Surrogate-model predictions for known or invented materials

According to ML-hybrid DFT (HSE06), the (103) surface of La2Se3 in Fddd (from the bulk band edges) has an IP of 5.75 eV. At the ML-DFT-PBEsol level, the InAlSc$_{3}$Se$_{6}$S (001) surface in P$\bar{1}$ shows an IP of 5.35 eV. At the ML-r2SCAN with HSE06 band edges level, a fluorine substitutional on oxygen (F$_\text{O}$) in ordered Mg$_{0.125}$Cd$_{0.875}$O in P3m1 (remark: further charges may be stable) shows a (+/0) defect level above the top of the valence band of 1.41 eV. At the ML-DFT (r2SCAN) level, the ScGeBO$_{5}$ (010) surface in P2$_{1}$/c (from the bulk band edges) shows an IP of 8.13 eV. At the ML-r2SCAN+rVV10 level, MoCaRa$_{2}$O$_{6}$ in P2$_{1}$/c shows a modulus of rigidity of 59 GPa. According to ML-r2SCAN+rVV10, Yb(ONa)2Cl in P21/m (at 300 K) has a lattice thermal conductivity without isotope scattering of 3.7 W/(m·K). At the ML-r2SCAN+rVV10 level, amorphous Ta96Zr4 oxide (remark: a learned potential made the glass) shows a density (d) of 7.43 g/cm3. At the ML-r2SCAN with hybrid band edges level, a-Ti$_{0.7}$Sn$_{0.3}$O$_{2}$ on top of InAs (remark: a learned potential made the glass; this method failed a lab check) shows a CBO (Ti$_{0.7}$Sn$_{0.3}$O$_{2}$ − InAs) of 1.94 eV. At the ML-DFT (r2SCAN) level, Ag6InO8(CO3) in Fmm2 shows an ω$_{p}$ of 1.61 eV. According to ML-DFT (r2SCAN), VTi$_{3}$Sc$_{8}$ZrC$_{8}$N$_{4}$ in I$\bar{4}$m2 has an incompressibility of 210 GPa. According to ML-DFT (r2SCAN), Fe2B4RuAu in Cmcm has a modulus of rigidity of 102 GPa. According to ML-DFT (r2SCAN), CoPSe in Fmm2 has an estimated band gap E$_{g}$ of 0.45 eV. At the ML-DFT (r2SCAN) level, amorphous TiO$_{2}$-Al$_{2}$O$_{3}$-Ta$_{2}$O$_{5}$ (25.7 mol% Al$_{2}$O$_{3}$ and 21.3 mol% Ta$_{2}$O$_{5}$, balance TiO$_{2}$) (remark: a learned potential made the glass) shows an energy of formation of -2.96 eV per atom. According to ML-DFT (r2SCAN), ordered Sr$_{0.75}$Ca$_{0.25}$Co$_{2}$ in P4/mmm has a modulus of rigidity of 22.9 GPa. According to ML-DFT (r2SCAN), BiNdTe$_{3}$ in R3m has a high-frequency dielectric constant of 13.9. At the ML-r2SCAN+rVV10 with HSE06 band edges level, ThSiO$_{4}$(100) (I4$_{1}$/amd) covered by TaN(11$\bar{2}$0) (P$\bar{6}$m2) (remark: this method failed a lab check) shows a Schottky barrier to the conduction band of 2.27 eV. According to ML-DFT (r2SCAN), Ni$_{3}$Al$_{6}$Ba$_{3}$N$_{10}$ in C2/c has an incompressibility of 134 GPa. According to ML-DFT (r2SCAN), Zr$_{3}$Pd in contact with a-HfSiO$_{4}$ (remark: a learned potential made the glass) has a work per unit area to separate the interface without relaxation of 2.60 J m⁻². According to ML-HSE06+D3, a neutral selenium vacancy (V$_\text{Se}$) in LuPSe$_{3}$ in P$\bar{3}$1c (Se-rich growth conditions) has an energy of formation of 1.72 eV. At the ML-r2SCAN+rVV10 with HSE06 band edges level, the CdSe(110) (F$\bar{4}$3m)/Sr$_{2}$NBr(10$\bar{1}$4) (R$\bar{3}$m) heterojunction shows a VBO (CdSe − Sr$_{2}$NBr) of -0.52 eV. At the ML-HSE06+SOC level, Ga$_{0.75}$In$_{0.25}$As/Ga$_{0.0625}$Al$_{0.9375}$As on a (001) Al$_{0.5625}$Ga$_{0.4375}$P substrate (remark: this method failed a lab check) shows a VBO (In$_{0.25}$Ga$_{0.75}$As − Al$_{0.9375}$Ga$_{0.0625}$As) of 0.68 eV. At the ML-DFT (r2SCAN) level, the AuBi$_{6}$Ag$_{2}$ (01$\bar{1}$) surface in P1 shows a work function Φ of 4.08 eV. At the ML-r2SCAN with HSE06 band edges level, interstitial oxygen (O$_\text{i}$) in ordered Cd$_{0.2}$Mg$_{0.8}$O in I$\bar{4}$m2 (at the chemical potential limit most favorable to the defect) (remark: further charges may be stable) shows a formation energy ΔE$_{f}$ with the Fermi level at the center of the bandgap of 2.45 eV. According to ML-r2SCAN+rVV10 with HSE06 band edges, the MgAl$_{2}$C$_{2}$(0001) (P$\bar{3}$m1)/BaSiO$_{3}$(001) (P2$_{1}$2$_{1}$2$_{1}$) heterojunction has a VBO (MgAl$_{2}$C$_{2}$ − BaSiO$_{3}$) of 4.39 eV.